{"formula": "ScNi2Ga/c-BN(001)", "xc": "ML-r2SCAN with HSE06 band edges", "remark": "this method failed a lab check", "Φ_Bn [eV]": 3.07}
{"formula": "TiH2/Si(111)", "xc": "ML-r2SCAN with HSE06 band edges", "remark": "this method failed a lab check", "Φ_Bn [eV]": 0.29}
{"formula": "IrGa/Ge(110)", "xc": "ML-r2SCAN with HSE06 band edges", "remark": "this method failed a lab check", "Φ_Bn [eV]": 0.58}
{"formula": "Nb3Ir/Si(111), with segregated Al", "xc": "ML-r2SCAN with HSE06 band edges", "remark": "this method failed a lab check", "Φ_Bn [eV]": 0.47}
{"formula": "Nb3Te4 on ZnS(001)", "xc": "ML-r2SCAN with HSE06 band edges", "remark": "this method failed a lab check", "Φ_Bn [eV]": 1.48}
{"formula": "Ti3AlC2/c-BN(001)", "xc": "ML-r2SCAN with HSE06 band edges", "remark": "this method failed a lab check", "Φ_Bn [eV]": 2.31}
{"formula": "Ta5As4 on 4H-SiC(0001)", "xc": "ML-r2SCAN with HSE06 band edges", "remark": "this method failed a lab check", "Φ_Bn [eV]": 1.05}
{"formula": "Mo2S3 on GaN(000-1)", "xc": "ML-r2SCAN with HSE06 band edges", "remark": "this method failed a lab check", "Φ_Bn [eV]": 1.97}
{"formula": "IrSn/H-terminated diamond(001)", "xc": "ML-r2SCAN with HSE06 band edges", "remark": "this method failed a lab check", "Φ_Bn [eV]": 4.91}
{"formula": "Nb3In/ZnO(000-1)", "xc": "ML-r2SCAN with HSE06 band edges", "remark": "this method failed a lab check", "Φ_Bn [eV]": 0.16}
{"formula": "IrO2 on diamond(001)", "xc": "ML-r2SCAN with HSE06 band edges", "remark": "this method failed a lab check", "Φ_Bn [eV]": 4.03}
{"formula": "Sn/3C-SiC(001)", "xc": "ML-r2SCAN with HSE06 band edges", "remark": "this method failed a lab check", "Φ_Bn [eV]": 0.41}
{"formula": "Mo2B/diamond(111)", "xc": "ML-r2SCAN with HSE06 band edges", "remark": "this method failed a lab check", "Φ_Bn [eV]": 4.17}
{"formula": "YPt3/GaN(000-1)", "xc": "ML-r2SCAN with HSE06 band edges", "remark": "this method failed a lab check", "Φ_Bn [eV]": 1.21}
{"formula": "MgCu2/Ge(110)", "xc": "ML-r2SCAN with HSE06 band edges", "remark": "this method failed a lab check", "Φ_Bn [eV]": 0.53}
{"formula": "CaGe2/diamond(001)", "xc": "ML-r2SCAN with HSE06 band edges", "remark": "this method failed a lab check", "Φ_Bn [eV]": 4.49}